crystal  theory  remark  ΦBp [eV]
Ag (111) on LiNbO3 (11-20)  ML-r2SCAN+rVV10 with HSE06 band edges  this method failed a lab check  4.29
AlB2-type YSi2 (10-10) on IrP3 (100)  ML-r2SCAN+rVV10 with HSE06 band edges  this method failed a lab check  -0.31
Cu2SnTe3 (101) on In2O3 (110)  ML-r2SCAN+rVV10 with HSE06 band edges  this method failed a lab check  2.68
Ag (111) on NdNbO4 (010)  ML-r2SCAN+rVV10 with HSE06 band edges  this method failed a lab check; 4f levels left out  4.23
TaAs (001) on stannite Cu2ZnGeTe4 (001)  ML-r2SCAN+rVV10 with HSE06 band edges  this method failed a lab check  0.11
Pm-3m RuAl(100) on P4/nmm LaOF(100)  ML-r2SCAN+rVV10 with HSE06 band edges  this method failed a lab check  3.57
δ-NbN (100) on YAlO3 (100)  ML-r2SCAN+rVV10 with HSE06 band edges  this method failed a lab check  4.71
R-3m SrSn2As2(0001) on P42/mnm CoF2(100), fit 4  ML-r2SCAN+rVV10 with HSE06 band edges  this method failed a lab check  3.52